Output of a DFT surrogate (not first-principles results).

1. Ti2NbGe2 (P4/mbm): ML-DFT (r2SCAN) imaginary part of the dielectric constant due to interband transitions at 2 eV 18.2
2. Pd4Rh5 (I4/mmm): ML-DFT (r2SCAN) net magnetic moment μ 0.629 Bohr magnetons per atom